Surrogate-model predictions

1. 4H-SiC, Pt at a site normally held by Si immediately neighbouring In on the C sublattice: estimated HSE06 fixed-charge binding energy (q = -1) 1.6 eV
2. bixbyite In2O3, single Ge atom replacing In paired with the Ca-on-In substitution at nearest-neighbour distance: ML-estimated HSE06 binding energy at E_F = mid-gap 0.55 eV
3. β-Ga2O3, nearest-neighbour configuration of the P_Ga substitutional defect and the O interstitial: ML-estimated HSE06 binding energy (Fermi level at mid-gap) 0.29 eV
4. MgO (Fm-3m), F on O's site next to Re on Mg's site: ML-estimated HSE06 pair binding energy at total charge 0 0.85 eV
5. orthorhombic Si2N2O, one Y atom in place of a host Si atom adjacent to substitutional Cl on the N site: ML-HSE06 binding energy (positive if they attract) (Fermi level at the conduction band's bottom) -0.33 eV
6. Hf0.5Zr0.5O2 in hafnia's polar orthorhombic form, with Hf and Zr in alternate (001) planes, first-neighbour pair formed by the Cr interstitial and one Si atom in place of a host Zr atom: estimated HSE06 binding energy with pair and constituents neutral 1.11 eV
7. polar orthorhombic HfO2, La replacing a Hf atom next to S substituting for O: ML-estimated HSE06 neutral-state association energy 1.36 eV
8. zinc-blende GaP, nearest-neighbour pair of Fe at an interstitial site and an empty Ga lattice site: ML-estimated HSE06 neutral-state association energy 2.15 eV
9. α-Al2O3, substitutional Sn on the Al site and La occupying one Al site side by side: ML-estimated HSE06 pair binding energy for a Fermi level at mid-gap 0.23 eV
10. wurtzite AlN, extra, interstitial lithium atom beside a cobalt interstitial: surrogate HSE06 binding energy for all-neutral constituents 1.51 eV
11. monoclinic ZrO2, Be at a site normally held by Zr adjacent to the H interstitial: estimated HSE06 binding energy at E_F = the host's own trapped hole's level 0.48 eV
12. CuAu-I ordered InGaAs2 (P-4m2), nearest-neighbor pair of Se substituting for As and a Mg atom occupying an In site, an ordered alloy: surrogate HSE06 equilibrium binding energy at mid-gap 0.49 eV
13. InGaZnO4 (P2/m), substitutional Al on the Ga site paired with Y occupying one In site at nearest-neighbour distance, an ordered alloy: ML-estimated HSE06 binding energy associated with Al_Ga(0) + Y_In(0) → Al_Ga–Y_In(0) 0.03 eV
14. c-BN, complex of carbon replacing a nitrogen atom and interstitial fluorine: estimated HSE06 binding energy (positive if they attract) (Fermi level at mid-gap) -0.48 eV
15. hexagonal La2O3 (P-3m1), F on O's site next to W on La's site: estimated HSE06 binding energy with the Fermi level at mid-gap -0.04 eV
16. zinc-blende SiGe, As_Ge-Ga_Si complex, an ordered alloy: ML-HSE06 binding energy (positive if they attract) (As_Ge(+1) + Ga_Si(-1) → As_Ge–Ga_Si(0)) 0.63 eV